Estimated by a model fitted to DFT

a film of rhombohedral PdCoO<sub>2</sub>(0001) on cubic scandium monosulfide (100) was studied in ML-r2SCAN+rVV10, where its work of separation W<sub>sep</sub> equals 4.5 J m⁻².
Within ML-r2SCAN+rVV10, a film of orthorhombic hafnium disilicide (010) on cubic hafnium dodecaboride (100) is found to have a work of separation W<sub>sep</sub> of 4.3 J m⁻².
Within ML-r2SCAN+rVV10, P-62m TaN(11-20) on P4/nmm LaOF(001) (remark: this method failed a lab check: work of separation) is found to have a work of separation W<sub>sep</sub> of 1.01 J m⁻².
a film of hexagonal magnesium(10-10) on γ′-Cu<sub>3</sub>Al(021) was studied in ML-r2SCAN+rVV10, where its work of separation W<sub>sep</sub> equals 2.03 J m⁻².
a film of cubic lutetium monosulfide (100) on tetragonal germanium dioxide (110) was studied in ML-r2SCAN+rVV10 (remark: this method failed a lab check: work of separation), where its work of separation W<sub>sep</sub> equals 2.29 J m⁻².
Within ML-r2SCAN+rVV10, I41md NbP(001) on Pm-3m NbIr3(111) is found to have a work of separation W<sub>sep</sub> of 5.14 J m⁻².
Within ML-r2SCAN+rVV10, Pm-3m ThRh3(110) on I4/mmm Pt2Si(112) is found to have a work of separation W<sub>sep</sub> of 4.41 J m⁻².
Within ML-r2SCAN+rVV10, a film of rock-salt mercury polonide (100) on rhombohedral calcium cyanamide (01-12) (remark: this method failed a lab check: work of separation) is found to have a work of separation W<sub>sep</sub> of 0.31 J m⁻².
Within ML-r2SCAN+rVV10, a film of D88 pentatitanium trisilicide (10-10) on monoclinic tantalum diantimonide (001) is found to have a work of separation W<sub>sep</sub> of 3.5 J m⁻².
Within ML-r2SCAN+rVV10, a film of tetragonal germanium dioxide (100) on trigonal SrMg<sub>2</sub>N<sub>2</sub>(10-11) is found to have a work of separation W<sub>sep</sub> of 0.99 J m⁻².
Within ML-r2SCAN+rVV10, a film of WC-type zirconium monotelluride (11-20) on rhombohedral Bi<sub>2</sub>Te<sub>2</sub>Se(0001) (remark: this method failed a lab check: work of separation) is found to have a work of separation W<sub>sep</sub> of 0.8 J m⁻².
Within ML-r2SCAN+rVV10, zirconium(0001) bonded to lanthanum indate (010) (remark: this method failed a lab check: a work of adhesion's change between two substrates) is found to have a work of separation W<sub>sep</sub> of 4.11 J m⁻².
Within ML-r2SCAN+rVV10, a film of hexagonal Hf<sub>5</sub>Ge<sub>3</sub>(10-11) on fluorite thorium dioxide (110) (remark: this method failed a lab check: work of separation) is found to have a work of separation W<sub>sep</sub> of 1.72 J m⁻².
Within ML-r2SCAN+rVV10, a film of η′-Cu<sub>6</sub>Sn<sub>5</sub>(100) on rhombohedral HgIn(01-12) is found to have a work of separation W<sub>sep</sub> of 1.37 J m⁻².
a film of cubic Pd<sub>3</sub>Sn(110) on hexagonal Hf<sub>5</sub>Si<sub>3</sub>(10-10) was studied in ML-r2SCAN+rVV10, where its work of separation W<sub>sep</sub> equals 4.5 J m⁻².
cerium(001) bonded to Si-terminated pentatungsten trisilicide (110) was studied in ML-r2SCAN+rVV10 (remark: this method has passed no lab check, and failed one on pairs that react), where its work of separation W<sub>sep</sub> equals 2.92 J m⁻².
Within ML-r2SCAN+rVV10, a film of tetragonal copper cadmium germanium selenide (001) on cubic Mg<sub>3</sub>NF<sub>3</sub>(100) is found to have a work of separation W<sub>sep</sub> of 0.73 J m⁻².
Within ML-r2SCAN+rVV10, a film of titanium disilicide (001) [Cmcm] on orthorhombic LaRh(001) is found to have a work of separation W<sub>sep</sub> of 2.64 J m⁻².
a film of MAX-phase Ti<sub>2</sub>GaN(0001) on antifluorite lithium oxide (111) was studied in ML-r2SCAN+rVV10 (remark: this method failed a lab check: work of separation), where its work of separation W<sub>sep</sub> equals 0.77 J m⁻².
Within ML-r2SCAN+rVV10, a film of B2 HoRh(110) on cubic zirconium nitride (100) is found to have a work of separation W<sub>sep</sub> of 2.33 J m⁻².
Within ML-r2SCAN+rVV10, a film of λ-LaBO<sub>3</sub>(101) on trigonal cadmium metaarsenate (10-10) is found to have a work of separation W<sub>sep</sub> of 1.23 J m⁻².
Within ML-r2SCAN+rVV10, a film of cubic rubidium hexachloroplatinate (111) on cubic lithium sulfide (111) is found to have a work of separation W<sub>sep</sub> of 0.45 J m⁻².
Within ML-r2SCAN+rVV10, a film of cubic cadmium selenide (100) on PbFCl-type barium hydride chloride (001) is found to have a work of separation W<sub>sep</sub> of 0.55 J m⁻².
Within ML-r2SCAN+rVV10, P63/mmc Zn(0001) on I41/amd Sn(101) is found to have a work of separation W<sub>sep</sub> of 0.94 J m⁻².